Estimates from a network trained on simulations (not first-principles results):

With ML-r2SCAN+rVV10 with HSE06 band edges, we obtain for the RuIn$_{3}$(001) (P4$_{2}$/mnm)/LuN(100) (Fm$\bar{3}$m) heterojunction a valence offset (film less substrate) of 0.73 eV.
Calculations on Pm on Ba's site in Ba2HfO4 in I4/mmm with ML-HSE06 (remark: further charges may be stable; 4f levels left out) yield a transition level above valence band (+1/0) of 4.88 eV.
With ML-r2SCAN with HSE06 band edges, we obtain for V on Ca's site in CaF2 in Fm-3m (remark: further charges may be stable) a transition level above valence band (0/-1) of 8.46 eV.
With ML-r2SCAN, we obtain for Co6 Sc5 Ti1 in Cmmm an energy of formation of -0.31 eV per atom.
With ML-r2SCAN+rVV10, we obtain for BaZnSnSe4 in P4/nbm (remark: without LO-TO splitting) a top optical phonon of 267 cm⁻¹.
With ML-r2SCAN with hybrid band edges, we obtain for amorphous La0.7Nb0.3O1.8 on GaN (remark: a learned potential made the glass; this method failed a lab check) an electron barrier of 1.59 eV.
With ML-r2SCAN+rVV10 with HSE06 band edges, we obtain for Os(0001) bonded to Ca-terminated CaSnO$_{3}$(010) an electron barrier of 0.65 eV.
With ML-r2SCAN+rVV10, we obtain for amorphous As$_{0.49}$Ag$_{0.26}$Se$_{0.25}$ (remark: a learned potential made the glass) a Young's modulus of 36.3 GPa.
Calculations on the Cl$_\text{S}$ defect in La5 N1 O2 S4 in C2/m with ML-r2SCAN with HSE06 band edges (remark: further charges may be stable) yield a transition level above valence band (+1/0) of 2.20 eV.
With ML-r2SCAN, we obtain for the (001) Mg1 Pt9 Y9 surface in Pnma a surface energy of 1.10 J/m².
Calculations on La8NiLi2 in C2/m with ML-r2SCAN yield an energy of formation of -0.02 eV per atom.
Calculations on Pmn21 Cu2CdSiSe4(010) on C2/m As2Te3(100) with ML-r2SCAN+rVV10 with HSE06 band edges yield a valence offset (film less substrate) of -0.42 eV.
Calculations on WS$_{2}$(0001) (P6$_{3}$/mmc) grown on Ru(10$\bar{1}$1) (P6$_{3}$/mmc) with ML-r2SCAN+rVV10 (remark: this method failed a lab check) yield a work of separation of 1.62 J/m².
With ML-r2SCAN, we obtain for amorphous silicon aluminum strontium oxynitride (Al/(Si+Al+Sr) = 0.21, Sr/(Si+Al+Sr) = 0.1, N/(N+O) = 0.27) (remark: a learned potential made the glass) a static dielectric constant of 6.95.
Calculations on As1 Ge1 P3 Sb2 Zn3 in R32 with ML-HSE06 yield an electronic permittivity of 13.5.
Calculations on Fm-3m SnTe(111) on Pm-3m BaSnO3(100) with ML-r2SCAN+rVV10 with HSE06 band edges yield a valence offset (film less substrate) of 3.08 eV.
With ML-r2SCAN and r2SCAN+rVV10, we obtain for C9H9ClO3 in P21 an electronic permittivity of 2.79.
Calculations on the (201) surface of Sr3Y3In2Te13Au5 in Pnma (from the bulk band edges) with ML-HSE06 yield an ionization potential of 5.15 eV.
Calculations on Fm-3m Na2S(111) on R-3m Ba3Nb2O8(0001) with ML-r2SCAN+rVV10 with HSE06 band edges yield a valence offset (film less substrate) of 2.05 eV.
With an ML model of a dielectric-dependent hybrid+SOC, we obtain for the La$_{0.5}$Y$_{0.5}$Al$_{0.5}$In$_{0.5}$O$_{3}$–PbZrS$_{3}$ heterointerface, (001) orientation, at the in-plane lattice constant of PbHfO$_{3}$ (remark: this method failed a lab check) an electron barrier from the first layer into the second of -2.10 eV.
With ML-r2SCAN+rVV10, we obtain for FeCo(110) (Pm$\bar{3}$m) grown on LuNbO$_{4}$(110) (C2/c) (remark: this method failed a lab check) a work of separation of 1.20 J/m².
Calculations on the (101) surface of Th5Ge4As in I4/m with ML-r2SCAN+rVV10 yield a surface energy of 1.50 J/m².
With ML-r2SCAN+rVV10 with HSE06 band edges, we obtain for the RbIO$_{3}$(11$\bar{2}$0) (R3m)/BaSnO$_{3}$(110) (Pm$\bar{3}$m) heterojunction a valence offset (film less substrate) of 0.27 eV.
With ML-r2SCAN, we obtain for SrBa3Zr16C12N8 in R-3m a bulk modulus of 181 GPa.
With ML-r2SCAN, we obtain for Ca3 Co1 Cr1 O6 in R$\bar{3}$c an estimated band gap of 1.40 eV.
With ML-r2SCAN, we obtain for Al1 Cu2 Hg2 In1 S6 in Cm an electronic permittivity by r2SCAN of 8.5.
With ML-r2SCAN, we obtain for the (010) Al1 B4 Mo2 Ta1 surface in Pmmm a surface energy of 2.14 J/m².
With ML-r2SCAN+rVV10, we obtain for C$_{8}$H$_{9}$ClOS in P$\bar{1}$ a mean electron mass of 4.8 electron masses.
With ML-HSE06, we obtain for Cl2 F1 In2 Te3 Tl1 in P$\bar{3}$1m an estimated band gap of 1.41 eV.
Calculations on O3 Pb1 Zn1 in R$\bar{3}$ with ML-r2SCANh (remark: without LO-TO splitting) yield a top optical phonon of 581 cm⁻¹.
With ML-r2SCAN, we obtain for the (01$\bar{1}$2) Cu2 Te2 Zr1 surface in R$\bar{3}$m a work function of 4.42 eV.
Calculations on a Ti$_{3}$SiC$_{2}$/BeTe(001) Schottky junction with ML-r2SCAN yield an interface energy of -0.68 J/m².